Estimates for ideal, clean interfaces

{"compound": "Pm-3m TiRe(100) on Fm-3m SrO(100)", "method": "surrogate r2SCAN+rVV10", "remark": "this method failed a lab check: work of separation", "ideal work of separation [J m⁻²]": 1.27}
{"compound": "rhombohedral As(0001)/rhombohedral AgInO2(01-12)", "method": "surrogate r2SCAN+rVV10", "remark": "this method failed a lab check: work of separation", "ideal work of separation [J m⁻²]": 0.65}
{"compound": "hexagonal Pt2Ge(10-10)/rhombohedral NaInSe2(11-20)", "method": "surrogate r2SCAN+rVV10", "remark": "this method failed a lab check: work of separation", "ideal work of separation [J m⁻²]": 1.33}
{"compound": "Pnma Ni3B(010) on Fm-3m Co(100)", "method": "surrogate r2SCAN+rVV10", "ideal work of separation [J m⁻²]": 4.94}
{"compound": "CaSnO3(001) (orthorhombic perovskite type)/Zn(0001) interface", "method": "surrogate r2SCAN+rVV10", "remark": "this method failed a lab check: a work of adhesion's change between two substrates", "ideal work of separation [J m⁻²]": 1.02}
{"compound": "cubic PrCd(111)/cubic YMg(100)", "method": "surrogate r2SCAN+rVV10", "ideal work of separation [J m⁻²]": 1.96}
{"compound": "hexagonal ZrTe(10-10)/tetragonal PtS(110)", "method": "surrogate r2SCAN+rVV10", "remark": "this method failed a lab check: work of separation", "ideal work of separation [J m⁻²]": 0.76}
{"compound": "hexagonal PtSn(10-10)/orthorhombic InOF(100)", "method": "surrogate r2SCAN+rVV10", "remark": "this method failed a lab check: work of separation", "ideal work of separation [J m⁻²]": 1.28}
{"compound": "P63/mmc Co(10-11) on Pnma Sr2Sn(100)", "method": "surrogate r2SCAN+rVV10", "remark": "this method failed a lab check: work of separation", "ideal work of separation [J m⁻²]": 1.62}
{"compound": "Pnma SrIn2O4(001) on Fm-3m AgCl(110)", "method": "surrogate r2SCAN+rVV10", "ideal work of separation [J m⁻²]": 1.09}
{"compound": "P21/c LaTaO4(100) on P-4m2 AlInP2(112) [zincblende (110)]", "method": "surrogate r2SCAN+rVV10", "ideal work of separation [J m⁻²]": 1.23}
{"compound": "trigonal CuScS2(11-20)/tetragonal CuInSe2(101)", "method": "surrogate r2SCAN+rVV10", "ideal work of separation [J m⁻²]": 0.77}
{"compound": "cubic CdTe(110)/tetragonal CsAgO(101)", "method": "surrogate r2SCAN+rVV10", "ideal work of separation [J m⁻²]": 0.47}
{"compound": "tetragonal Pt2Si(100)/rhombohedral Ba3As2O8(0001)", "method": "surrogate r2SCAN+rVV10", "remark": "this method failed a lab check: work of separation", "ideal work of separation [J m⁻²]": 0.45}
{"compound": "orthorhombic Ni2Si(100)/tetragonal NbPd3(001)", "method": "surrogate r2SCAN+rVV10", "ideal work of separation [J m⁻²]": 4.19}
{"compound": "Li(110) on RuB2(210) (ruthenium diboride structure)", "method": "surrogate r2SCAN+rVV10", "remark": "this method has passed no lab check, and failed one on pairs that react", "ideal work of separation [J m⁻²]": 2.7}
{"compound": "Pm-3m ErMg(111) on P-3m1 SrMg2As2(0001)", "method": "surrogate r2SCAN+rVV10", "remark": "this method failed a lab check: work of separation", "ideal work of separation [J m⁻²]": 1.52}
{"compound": "C2/m Ni3Sn4(001) on Fm-3m KF(100)", "method": "surrogate r2SCAN+rVV10", "remark": "this method failed a lab check: work of separation", "ideal work of separation [J m⁻²]": 0.3}
{"compound": "Pnma BaI2(101) on P-3m1 SrZn2As2(10-11)", "method": "surrogate r2SCAN+rVV10", "ideal work of separation [J m⁻²]": 0.28}
{"compound": "tetragonal CuInSe2(110)/rhombohedral NaHoS2(10-14)", "method": "surrogate r2SCAN+rVV10", "ideal work of separation [J m⁻²]": 0.54}
{"compound": "P-6m2 MoP(0001) on Pnma K2SO4(100)", "method": "surrogate r2SCAN+rVV10", "remark": "this method failed a lab check: work of separation", "ideal work of separation [J m⁻²]": 0.29}
{"compound": "cubic ErMg(100)/tetragonal ZrO2(001)", "method": "surrogate r2SCAN+rVV10", "remark": "this method failed a lab check: work of separation", "ideal work of separation [J m⁻²]": 2.92}
{"compound": "cubic Mo(100)/rhombohedral Ni3S2(10-11)", "method": "surrogate r2SCAN+rVV10", "ideal work of separation [J m⁻²]": 3.37}
{"compound": "Pm-3m MgAu(111) on F-43m GaAs(111)B", "method": "surrogate r2SCAN+rVV10", "remark": "this method failed a lab check: work of separation", "ideal work of separation [J m⁻²]": 1.6}
{"compound": "Fm-3m Pt(110) on Pnma LaYO3(001)", "method": "surrogate r2SCAN+rVV10", "remark": "this method failed a lab check: work of separation", "ideal work of separation [J m⁻²]": 2.02}
{"compound": "CuAu(101) on LiTaO3(11−20) (lithium niobate structure)", "method": "surrogate r2SCAN+rVV10", "remark": "this method failed a lab check: a work of adhesion's change between two substrates", "ideal work of separation [J m⁻²]": 1.12}
{"compound": "tetragonal HfH2(101)/orthorhombic ZnAs(001)", "method": "surrogate r2SCAN+rVV10", "remark": "this method failed a lab check: work of separation", "ideal work of separation [J m⁻²]": 1.54}
{"compound": "rhombohedral Al2O3(01-12)/orthorhombic AlGaN2(010) [wurtzite (10-10)]", "method": "surrogate r2SCAN+rVV10", "ideal work of separation [J m⁻²]": 1.3}
{"compound": "cubic MgAg(110)/tetragonal TeO2(100)", "method": "surrogate r2SCAN+rVV10", "remark": "this method failed a lab check: work of separation", "ideal work of separation [J m⁻²]": 1.96}
{"compound": "Ta-terminated TaB2(0001) (aluminium diboride type)/Re(0001) interface", "method": "surrogate r2SCAN+rVV10", "remark": "this method has passed no lab check, and failed one on pairs that react", "ideal work of separation [J m⁻²]": 5.7}
{"compound": "CuAu(101) on NbB(111) (CrB structure)", "method": "surrogate r2SCAN+rVV10", "remark": "this method has passed no lab check, and failed one on pairs that react", "ideal work of separation [J m⁻²]": 3.21}
{"compound": "Pnma SrNbO3(010) on Pnma SrZrO3(010)", "method": "surrogate r2SCAN+rVV10", "remark": "this method failed a lab check: work of separation", "ideal work of separation [J m⁻²]": 2.85}